A fitted model's guesses for known or invented materials

Task: estimate the ML-DD-RSH-CAM result for the point defect Li_Sr in BrFSr (P4/nmm) (remark: further charges may be stable).
Answer: ε(+1/0) − Ev 1.3 eV